A fitted model's guesses for possibly hypothetical materials:

The (221) surface of Ni₃MnN (Pm3̄m) was studied in ML-DFT-r2SCAN, where its adsorption energy of H by r2SCAN equals -0.78 eV.